Within ML-r²SCAN, the (211) Ta$_4$GaSc surface (P4/nbm) is found to have a surface energy σ of 2.21 J m⁻².
aluminum nitride (10$\bar{1}$0) with a titanium digermanide overlayer was studied in ML-r²SCAN with HSE06 band edges (remark: this method failed a lab check), where its n-SBH equals 2.27 eV.
Within ML-HSE06 + SOC, the interface of InAs$_{0.75}$P$_{0.25}$ with AlAs$_{0.75}$P$_{0.25}$, pseudomorphic on GaAs(001) (remark: this method failed a lab check) is found to have a VBO (InAs$_{0.75}$P$_{0.25}$ − AlAs$_{0.75}$P$_{0.25}$) of 0.84 eV.
the (110) Ca$_4$SbPO surface (I4mm) (from the bulk band edges) was studied in ML-HSE06, where its ionization potential (IP) equals 2.66 eV.
Within ML-r²SCAN, Be$_2$GaCr$_3$Se$_8$ (R$\bar{3}$m) is found to have a m$_h$* of 0.98 m_e.
amorphous Ge42Sn15Te19S24 was studied in ML-r²SCAN with HSE06's shift (remark: a learned potential made the glass; this method failed a lab check), where its predicted E$_{Tauc}$ equals 0.51 eV.
Within ML-HSE06, the (10$\bar{3}$) CsBiSiO$_4$ surface (P2$_1$/m) (from the bulk band edges) is found to have an ionization potential (IP) of 6.50 eV.
Within ML-r²SCAN, Hf$_3$ZnCu$_2$Pt$_6$ (Pmmn) is found to have a shear modulus of 72 GPa.